Machine-learning estimates, not calculations

According to ML-estimated r²SCAN+rVV10, tetragonal YSi₂ (001) on Pt₂Si₃ (101̄0) has a work of separation of 2.05 J/m². At the ML-estimated r²SCAN+rVV10 level, Fm-3m Al(110) on F-43m BAs(110) (remark: this method failed a lab check: work of separation) shows a work of separation of 1.69 J/m². At the ML-estimated r²SCAN+rVV10 level, BaO₂ (001) on NaLuS₂ (101̄4) shows a work of separation of 1.09 J/m². According to ML-estimated r²SCAN+rVV10, LiCl (100) on Cu₂ZnSnSe₄ (001) has a work of separation of 0.34 J/m². According to ML-estimated r²SCAN+rVV10, Er (101̄1) on PrMg₂ (110) has a work of separation of 2.1 J/m². According to ML-estimated r²SCAN+rVV10, Sn (101) on LaBi (100) has a work of separation of 1 J/m². According to ML-estimated r²SCAN+rVV10, C2/m CoGe(110) on Fm-3m RbH(110) (remark: this method failed a lab check: work of separation) has a work of separation of 0.95 J/m². At the ML-estimated r²SCAN+rVV10 level, Mo₃B₂ (110) on NdHg (110) shows a work of separation of 3.19 J/m². At the ML-estimated r²SCAN+rVV10 level, BaWO₄ (001) on Cu₂WS₄ (001) shows a work of separation of 0.37 J/m². According to ML-estimated r²SCAN+rVV10, I41/amd Mo2N(101) on Pbcn W2C(010) has a work of separation of 5.46 J/m². According to ML-estimated r²SCAN+rVV10, Nd (0001) on GaGeTe (0001) (remark: this method failed a lab check: work of separation) has a work of separation of 1.1 J/m². At the ML-estimated r²SCAN+rVV10 level, Sb₂Te (0001) on LaSe (100) shows a work of separation of 0.91 J/m². At the ML-estimated r²SCAN+rVV10 level, ScB₂ (112̄0) on MgH₂ (101) (remark: this method failed a lab check: work of separation) shows a work of separation of 1.95 J/m². At the ML-estimated r²SCAN+rVV10 level, PtIn₂ (110) on SnO₂ (110) (remark: this method failed a lab check: work of separation) shows a work of separation of 1.36 J/m². At the ML-estimated r²SCAN+rVV10 level, TiRu (100) on PbSe (100) (remark: this method failed a lab check: work of separation) shows a work of separation of 2.39 J/m². At the ML-estimated r²SCAN+rVV10 level, P63/mmc Ti2AlC(0001) on Cmcm TaB(010) shows a work of separation of 5.36 J/m². According to ML-estimated r²SCAN+rVV10, Cu (100) on CaTe (100) (remark: this method failed a lab check: work of separation) has a work of separation of 1.06 J/m². At the ML-estimated r²SCAN+rVV10 level, TiB₂ (101̄1) on monoclinic Ga₂O₃ (100) (remark: this method failed a lab check: work of separation) shows a work of separation of 1.15 J/m². According to ML-estimated r²SCAN+rVV10, LaBO₃ (011) on TlF₃ (010) has a work of separation of 1.05 J/m². According to ML-estimated r²SCAN+rVV10, CuSe₂ (001) on Hf₃Si₂ (111) has a work of separation of 3.77 J/m². According to ML-estimated r²SCAN+rVV10, AlGaAs₂ (100) [zincblende (110)] on cubic CdS (110) has a work of separation of 1.62 J/m². According to ML-estimated r²SCAN+rVV10, AuZn (110) on CaSO₄ (100) (remark: this method failed a lab check: work of separation) has a work of separation of 0.42 J/m². According to ML-estimated r²SCAN+rVV10, Pm-3m LaPd3(110) on Fm-3m Au(100) has a work of separation of 2.89 J/m². According to ML-estimated r²SCAN+rVV10, ZrTe₃ (001) on BaHBr (001) (remark: this method failed a lab check: work of separation) has a work of separation of 0.23 J/m².